crystal, symmetry, functional, double refraction
CdSr₂S₃, Pnma, ML-DFT-r2SCAN, 0.04
YBr2, P63/mmc, ML-DFT-HSE06, 0.82
CaNiZr₂O₆, R3̄, "ML-HSE06, on the structure from r2SCAN+U, of the electrons alone, at long wavelengths", 0.17
Au2Cu2O5, C2/m, ML-DFT-HSE06, 0.70
Ho₄Ge₂MoWO₁₆, P2₁, ML-DFT-HSE06, 0.05
TiCo₂Gd₂La₂O₁₀, P1̄, "ML-HSE06, on the structure from r2SCAN+U, of the electrons alone, at long wavelengths", 0.05
Ba3SbP, P-42m, ML-r2SCAN and r2SCAN+rVV10, 0.05
CuHg₄O₅, I4, ML-DFT-HSE06, 0.19
Bi₂BaO₆, P3̄1m, "ML-r2SCAN, of the electrons alone, at long wavelengths", 0.25
CrAl₃Zn₂O₈, R3̄m, ML-r2SCAN+U and HSE06, 0.03
MnCa₂O₃F, P4/nmm, ML-r2SCAN+U and HSE06, 0.11
ZrLa₂CaSe₆, C2/m, ML-r2SCAN and r2SCAN+rVV10, 0.25
CuCAgSiN4, Pc, "ML-r2SCAN, of the electrons alone, at long wavelengths", 0.41
InK₂P₂S₇, R3m, ML-r2SCAN and r2SCAN+rVV10, 0.24
Ge2H3Cl, P-3m1, ML-DFT-HSE06, 0.31
Ag₈Co₇FeO₁₆, R3̄m, "ML-r2SCAN, of the electrons alone, at long wavelengths", 0.09
Mg2TeSe, I-42d, ML-r2SCAN and r2SCAN+rVV10, 0.01
TaTl₃Se₄, I4̄3m, "ML-HSEsol, of the electrons alone, at long wavelengths", 0.00
AlZnMgNaS₄, I4̄, "ML-r2SCAN, of the electrons alone, at long wavelengths", 0.03
ZnCaOS, P6₃mc, ML-r2SCAN and HSE06, 0.14
La₅Gd₃O₁₂, Ia3̄d, ML-DFT-HSE06, 0.00
Sr5Nb4O15, P-3c1, ML-DFT-r2SCAN, 0.15
Zn₂BaP₂, I4/mcm, ML-DFT-HSE06, 0.13
EuCsAsS₃, P2₁/c, ML-DFT-HSE06, 0.16